Estimated by a model fitted to DFT

bixbyite indium sesquioxide, Ta substituting for In next to Ti substituting for In by ML-estimated HSE06 hybrid DFT → E_b (positive if bound) for Fermi level in the middle of the gap -0.51 eV
diamond (carbon), substitutional Al atom next to interstitial K by ML-predicted HSE06 hybrid DFT → E_b (positive if bound) for Al_C⁰ + K_i⁺ -> (Al_C-K_i)⁺ 0.85 eV
HfO2 [Pca21], Ti on Hf's site next to W on Hf's site by surrogate HSE06 hybrid DFT → E_b (positive if bound) for Ti_Hf²⁻ + W_Hf⁴⁻ -> (Ti_Hf-W_Hf)⁶⁻ -0.86 eV
ordered Hf0.5Zr0.5O2 [Pc, monoclinic], N substituting for O next to P substituting for O, ordered alloy by ML-predicted HSE06 hybrid DFT (remark: shallow levels aren't counted) → (4+/2+) charge transition level above the VBM 2.31 eV